# Properties predicted by machine learning for possibly hypothetical materials

ML-r2SCAN shifted to the HSE06 gap gives MgGe<sub>5</sub>O<sub>11</sub> (Pnma) a n at 589 nm of 1.85. ML-r2SCAN shifted to the HSE06 gap predicts that GaCuW2O8 (P2/c) has a n at 589 nm of 3.18. ML-r2SCAN+rVV10 shifted to the HSE06 gap predicts that NbSe<sub>4</sub> (C2/c) has a n at 589 nm of 3.43. ML-r2SCAN+U shifted to the HSE06 gap gives Na<sub>4</sub>Sc<sub>3</sub>GdO<sub>8</sub> (R-3m) a n at 589 nm of 1.89. ML-r2SCAN shifted to the HSE06 gap gives ScGa<sub>2</sub>N<sub>3</sub> (Imm2) a n at 589 nm of 2.40. ML-r2SCAN shifted to the HSE06 gap gives SrNbF<sub>6</sub> (C2) a n at 589 nm of 1.46. ML-r2SCAN shifted to the HSE06 gap predicts that Ag2CdRuSe2S2 (C2) has a n at 589 nm of 3.18. ML-r2SCAN shifted to the HSE06 gap predicts that Li<sub>2</sub>Se (Fm-3m) has a n at 589 nm of 2.10. ML-r2SCAN+rVV10 shifted to the HSE06 gap gives C<sub>30</sub>H<sub>20</sub>Cl<sub>2</sub> (P-1) a n at 589 nm of 2.23. ML-r2SCAN shifted to the HSE06 gap gives Ca<sub>2</sub>TeO<sub>3</sub> (P2<sub>1</sub>/c) a n at 589 nm of 2.24. ML-r2SCAN+rVV10 shifted to the HSE06 gap predicts that SrP (P-62m) has a n at 589 nm of 3.11. ML-r2SCAN shifted to the HSE06 gap predicts that KMnNpO<sub>6</sub> (P312) has a n at 589 nm of 2.18. ML-r2SCAN shifted to the HSE06 gap predicts that Ba7Ti(BO3)6 (R-3) has a n at 589 nm of 1.81. ML-r2SCAN+rVV10 shifted to the HSE06 gap gives C<sub>14</sub>H<sub>13</sub>CoClO<sub>7</sub> (P-1) a n at 589 nm of 1.79. ML-r2SCAN shifted to the HSE06 gap gives Mn4Bi3Se2S8 (P1) a n at 589 nm of 3.87. ML-r2SCAN shifted to the HSE06 gap predicts that CsTlGeF6 (P312) has a n at 589 nm of 1.51.